Machine-learning estimates, not calculations

Q: What does surrogate r2SCAN+rVV10 give for MnP-type PtSi(210) with a RuAl(110) overlayer (remark: this method has passed no lab check, and failed one on pairs that react)?
A: The work of separation is 3.11 J m⁻².

Task: estimate the surrogate r2SCAN+rVV10 result for Li(110) on ReO3(110) (rhenium trioxide structure) (remark: this method has passed no lab check, and failed one on pairs that react).
Answer: work of separation 2.55 J m⁻²

Task: estimate the surrogate r2SCAN+rVV10 result for the monoclinic HfZrO4(001) [ferroelectric hafnia (100)]/rhombohedral BaSiF6(10-10) interface.
Answer: work of separation 0.47 J m⁻²

Task: estimate the surrogate r2SCAN+rVV10 result for FeB-type TiSi(001) with a NiAl(110) overlayer (remark: this method has passed no lab check, and failed one on pairs that react).
Answer: work of separation 2.83 J m⁻²

Q: What does surrogate r2SCAN+rVV10 give for the cubic NaCl(110)/tetragonal CuAlSe2(101) interface?
A: The work of separation is 0.44 J m⁻².

Task: estimate the surrogate r2SCAN+rVV10 result for Pnma Ni2Si(100) on I41md NbP(001).
Answer: work of separation 4.46 J m⁻²

Q: What does surrogate r2SCAN+rVV10 give for the CsCl-type YbIn(111)/hexagonal Re(10-11) interface?
A: The work of separation is 3.02 J m⁻².

Task: estimate the surrogate r2SCAN+rVV10 result for the orthorhombic LaRh(010)/hexagonal GaN(10-10) interface (remark: this method failed a lab check: work of separation).
Answer: work of separation 1.94 J m⁻²